{"formula": "amorphous Al0.37Hf0.33Lu0.3O1.66", "xc": "ML-r2SCAN+rVV10", "remark": "a learned potential made the glass", "cation coordination number (mean)": 5.61}
{"formula": "amorphous tantalum calcium oxynitride (Ca/(Ta+Ca) = 0.4, N/(N+O) = 0.37)", "xc": "ML-r2SCAN+rVV10", "remark": "a learned potential made the glass", "cation coordination number (mean)": 5.55}
{"formula": "amorphous Sb70Si22Sn8 oxide", "xc": "ML-r2SCAN+rVV10", "remark": "a learned potential made the glass", "cation coordination number (mean)": 4.89}
{"formula": "amorphous Si88B7Zr5 oxynitride with 28% N", "xc": "ML-r2SCAN+rVV10", "remark": "a learned potential made the glass", "cation coordination number (mean)": 3.97}
{"formula": "amorphous phosphorus pentoxide", "xc": "ML-r2SCAN+rVV10", "remark": "a learned potential made the glass", "cation coordination number (mean)": 4.12}
{"formula": "amorphous Te78Cr19S3 oxide", "xc": "ML-r2SCAN+rVV10", "remark": "a learned potential made the glass", "cation coordination number (mean)": 4.25}
{"formula": "amorphous hafnium aluminum zirconium oxynitride (Al/(Hf+Al+Zr) = 0.1, Zr/(Hf+Al+Zr) = 0.08, N/(N+O) = 0.22)", "xc": "ML-r2SCAN+rVV10", "remark": "a learned potential made the glass", "cation coordination number (mean)": 6.03}
{"formula": "amorphous Si0.59Hf0.41O2", "xc": "ML-r2SCAN+rVV10", "remark": "a learned potential made the glass", "cation coordination number (mean)": 4.74}
{"formula": "amorphous silicon boron oxynitride (B/(Si+B) = 0.34, N/(N+O) = 0.23)", "xc": "ML-r2SCAN+rVV10", "remark": "a learned potential made the glass", "cation coordination number (mean)": 3.60}
{"formula": "amorphous Bi0.75Ga0.1Zr0.09Pb0.06O1.52", "xc": "ML-r2SCAN+rVV10", "remark": "a learned potential made the glass", "cation coordination number (mean)": 4.95}
{"formula": "amorphous Si0.4Al0.36Ti0.17Hf0.07O1.82", "xc": "ML-r2SCAN+rVV10", "remark": "a learned potential made the glass", "cation coordination number (mean)": 4.46}
{"formula": "amorphous niobium tantalum oxynitride (Ta/(Nb+Ta) = 0.07, N/(N+O) = 0.2)", "xc": "ML-r2SCAN+rVV10", "remark": "a learned potential made the glass", "cation coordination number (mean)": 5.50}
{"formula": "amorphous Si70Ga18In12 oxide", "xc": "ML-r2SCAN+rVV10", "remark": "a learned potential made the glass", "cation coordination number (mean)": 4.17}
{"formula": "amorphous Si0.57P0.43O2.21", "xc": "ML-r2SCAN+rVV10", "remark": "a learned potential made the glass", "cation coordination number (mean)": 4.06}
{"formula": "amorphous Ti0.69Mg0.31O1.69", "xc": "ML-r2SCAN+rVV10", "remark": "a learned potential made the glass", "cation coordination number (mean)": 5.51}
{"formula": "amorphous Mo57Zr31Ti12 oxide", "xc": "ML-r2SCAN+rVV10", "remark": "a learned potential made the glass", "cation coordination number (mean)": 5.51}
{"formula": "amorphous Zr62Al20W18 oxide", "xc": "ML-r2SCAN+rVV10", "remark": "a learned potential made the glass", "cation coordination number (mean)": 5.90}
{"formula": "amorphous silicon aluminum oxynitride (Al/(Si+Al) = 0.09, N/(N+O) = 0.43)", "xc": "ML-r2SCAN+rVV10", "remark": "a learned potential made the glass", "cation coordination number (mean)": 4.00}
{"formula": "amorphous La0.92B0.08O1.5", "xc": "ML-r2SCAN+rVV10", "remark": "a learned potential made the glass", "cation coordination number (mean)": 6.19}
{"formula": "amorphous Hf0.68Y0.23Ca0.09O1.8", "xc": "ML-r2SCAN+rVV10", "remark": "a learned potential made the glass", "cation coordination number (mean)": 6.37}
{"formula": "amorphous aluminum silicon boron zirconium oxynitride (Si/(Al+Si+B+Zr) = 0.27, B/(Al+Si+B+Zr) = 0.21, Zr/(Al+Si+B+Zr) = 0.1, N/(N+O) = 0.33)", "xc": "ML-r2SCAN+rVV10", "remark": "a learned potential made the glass", "cation coordination number (mean)": 4.14}
{"formula": "amorphous B74S23Ti3 oxide", "xc": "ML-r2SCAN+rVV10", "remark": "a learned potential made the glass", "cation coordination number (mean)": 3.54}
{"formula": "amorphous Ca0.59Al0.31Ti0.1O1.25", "xc": "ML-r2SCAN+rVV10", "remark": "a learned potential made the glass", "cation coordination number (mean)": 5.26}
{"formula": "amorphous Si0.49Bi0.2Nb0.16Al0.15O1.9", "xc": "ML-r2SCAN+rVV10", "remark": "a learned potential made the glass", "cation coordination number (mean)": 4.45}
{"formula": "amorphous Bi0.56Zr0.27Ta0.17O1.81", "xc": "ML-r2SCAN+rVV10", "remark": "a learned potential made the glass", "cation coordination number (mean)": 5.70}
{"formula": "amorphous B0.53Si0.32Hf0.09Mg0.06O1.68", "xc": "ML-r2SCAN+rVV10", "remark": "a learned potential made the glass", "cation coordination number (mean)": 3.69}
{"formula": "amorphous Hf88Ta7Y5 oxide", "xc": "ML-r2SCAN+rVV10", "remark": "a learned potential made the glass", "cation coordination number (mean)": 6.44}
{"formula": "amorphous Zr0.65Si0.28La0.07O1.96", "xc": "ML-r2SCAN+rVV10", "remark": "a learned potential made the glass", "cation coordination number (mean)": 5.79}
{"formula": "amorphous Cr57Hf43 oxynitride with 44% N", "xc": "ML-r2SCAN+rVV10", "remark": "a learned potential made the glass", "cation coordination number (mean)": 5.24}
{"formula": "amorphous Zr0.78Si0.15Mg0.07O1.93", "xc": "ML-r2SCAN+rVV10", "remark": "a learned potential made the glass", "cation coordination number (mean)": 6.02}
{"formula": "amorphous Zr74Fe26 oxynitride with 50% N", "xc": "ML-r2SCAN+rVV10", "remark": "a learned potential made the glass", "cation coordination number (mean)": 5.61}
{"formula": "amorphous Se83Al11La6 oxide", "xc": "ML-r2SCAN+rVV10", "remark": "a learned potential made the glass", "cation coordination number (mean)": 4.32}